Ta3Ga in P42/n; ML-DFT-PBEsol; E 197 GPa